Predictions of a model fitted to DFT for real and hypothetical materials (not first-principles results):

Crystal  Symmetry  System  Theory  Remark  Result
NbMnGe (niobium manganese germanide)  Pnma  -  ML-r2SCAN  -  estimated E_g 0.00 eV
SrZnB2O5  R3  -  ML-r2SCAN  -  high-frequency dielectric constant 2.85
Fe2Co3Ge (iron cobalt germanide)  C2/m  single Fe ↔ Ge site swap, charge: 0  ML-r2SCAN  -  site-exchange energy for two neighboring atoms 0.11 eV
Hf-Rh-Ag compound Hf4RhAg  P4/mmm  -  ML-r2SCAN  -  compression modulus 137 GPa
Ba-Nb-In-Pt compound Ba2Nb2In3Pt3  Cm  -  ML-r2SCAN  -  ħω_p 2.03 eV
interface of CaHfO3 with La0.5Bi0.5ScO3, coherently strained to (001)-oriented Ba0.5Pb0.5Hf0.5Ti0.5O3  -  -  an ML model of a dielectric-dependent hybrid + spin-orbit coupling  this method failed a lab check  E_v(CaHfO3) - E_v(La0.5Bi0.5ScO3) -1.17 eV
amorphous As2Si2O9 on 4H-SiC  -  -  ML-r2SCAN with hybrid band edges  a learned potential made the glass; this method failed a lab check  E_c(As2Si2O9) - E_c(4H-SiC) 1.91 eV
Cu9Sn6Sb2  P-3m1  -  ML-r2SCAN+rVV10  -  formation energy per atom 0.04 eV atom⁻¹
MnSn2NbO8  Cmmm  -  ML-r2SCAN+U  -  shear modulus G 91 GPa
interface of β-Al1.25In0.25Ga0.5O3 with β-Al0.75Ga1.25O3, coherently strained to (001)-oriented β-Ga2O3  -  -  an ML model of a dielectric-dependent hybrid + spin-orbit coupling  this method failed a lab check  E_c(β-Al0.75Ga1.25O3) - E_c(β-Al1.25In0.25Ga0.5O3) -0.03 eV
two-layer TaReTe4  -  -  ML-r2SCAN+rVV10  this method failed a lab check  ideal work of separation 0.347 J/m2
Na14HfTa2Tl2W4  P-6m2  -  ML-r2SCAN  without LO-TO splitting  highest optical phonon frequency at Γ 300 1/cm